# Neural-network predictions for known or invented materials (not first-principles results)

We ran ML-r2SCAN+rVV10 on (C2H10N2)(C4H2O4) (space group P-1) and found that its hole mass is 8.6 m_e.
When C17H11IN6 (space group P21/m) is calculated with ML-r2SCAN+rVV10, the hole mass is 4.8 m_e.
When Ge2O6Te (space group Cm) is calculated with ML-r²SCAN, the hole mass is 2.58 m_e.
We ran ML-r2SCAN+rVV10 on SrSc4Si5O17 (space group P21/m) and found that its hole mass is 6.9 m_e.
We ran ML-r2SCAN+rVV10 on Cu2BiTlCl6 (space group R-3) and found that its hole mass is 10.9 m_e.
We ran ML-r2SCAN+rVV10 on C6H8AgBF4N4 (space group P-1) and found that its hole mass is 3.7 m_e.
We ran ML-r²SCAN on CdKRbF4 (space group I4mm) and found that its hole mass is 1.75 m_e.
When ScFeSi2O7 (space group C2) is calculated with ML-r2SCAN+U, the hole mass is 5.2 m_e.